{"compound": "orthorhombic CoP (cobalt monophosphide)", "space_group": "Cmc2_1, no. 36", "method": "ML-r²SCAN", "resistivity ρ at 300 K [μΩ·cm]": 41.6}
{"compound": "monoclinic Pd2S6Zr", "space_group": "C2/m, no. 12", "method": "ML-HSE", "predicted band gap [eV]": 1.02}